Estimates, from a fitted model

For each compound: ML-estimated dielectric constant; ML-estimated bandgap [eV]; ML-estimated formation enthalpy [eV/atom]; ML-estimated shear modulus [GPa]; ML-estimated highest phonon frequency ω_max [THz]
BaTi(PO4)2: 13.1, 3.44, -2.99, 44.5, 36
Pb0.7Sn0.3Te: 457, 0.12, -0.35, 23.6, 1.1
CdS4W: 10.3, 2.24, -0.54, 13.7, 14
MnFeGeO4(OH): 13.8, 2.03, -1.78, 52, 48
K2GeSeO6: 7.6, 4.41, -1.65, 29.2, 26
GaHg3F6: 13.9, 3.07, -1.91, 18.1, 16
Pb0.7Ca0.3Se: 79, 1.01, -0.99, 26.9, 4.6
TbFeS3 (Pnma): 21.5, 0.74, -1.46, 39.4, 11
LaGeTaTe6 (Pnma): 23.2, 0.32, -0.69, 17.2, 7.0
Sc2CuO4: 15.0, 1.93, -2.99, 66, 20
Cs2.25Rb0.75PrCl6: 7.5, 6.41, -2.46, 7.5, 7.8
Ba1.96Ca0.04YbNbCe0.018O6.04 (Fm-3m): 35.2, 3.84, -3.46, 72, 23
PbAlF5: 16.3, 6.10, -3.20, 28.4, 19
MnWMoO6: 18.5, 1.84, -2.16, 62, 26
dysprosium sesquiselenide (Dy2Se3): 18.2, 1.82, -2.10, 32.8, 6.3
Ba2YV0.92P0.08Ce0.016O6.032: 19.1, 2.85, -3.30, 54, 27